## monolayer Bi2Te3 contacted by Ag(100)
ML-r²SCAN+rVV10 results
Wad (unrelaxed): 0.82 J/m^2

## Hf6SnPtO16 (P63/mmc)
ML-r²SCAN results
εs: 22.2

## cubic Be2C (Fm-3m), Cu atom occupying a Be lattice site (CuBe), in the growth that favours it most
ML-r²SCAN with HSE06 band edges results
remark: further charges may be stable
formation energy (EF = Eg/2): 2.29 eV

## monoclinic ZnFeGe2O6 (P2_1/c)
ML-HSE results
optical dielectric constant: 3.51

## tetragonal AgPd2AsTe4 (I-42m), (103) slab
ML-r²SCAN results
surface formation energy: 0.31 J/m^2

## monoclinic CaY2S4 (P2/m), neutral vacant S site (VS), S-rich
ML-r²SCAN+rVV10 results
formation energy: 4.75 eV

## orthorhombic La5Sb4Te (Immm), (013) slab
ML-r²SCAN+rVV10 results
work function φ: 3.34 eV

## junction between GaSb0.9375As0.0625 and Ga0.6875Al0.3125Sb on a (110) InAs0.025P0.975 substrate
ML-HSE06 with spin–orbit coupling results
remark: this method failed a lab check
hole barrier from the first layer into the second layer: 0.09 eV